Properties predicted by machine learning for known or invented materials (not first-principles results).

At the ML-DFT-r2SCAN level, the (100) face of tantalum niobium carbide (Ta6NbC4) in Pmma shows an E_surf of 2.7 J/m².

According to ML-r2SCAN+rVV10, the NiTe2/1L-SnS2 contact has an unrelaxed work of adhesion of 0.3 J/m².

At the ML-DFT-r2SCAN level, the (203) face of yttrium iridium telluride (Y4IrTe) in Pnma shows a work function Φ of 3.1 eV.

At the ML-r2SCAN and r2SCAN+rVV10 level, As1 Hg1 S3 Tl1 in Cmce shows an electronic dielectric constant of 7.4.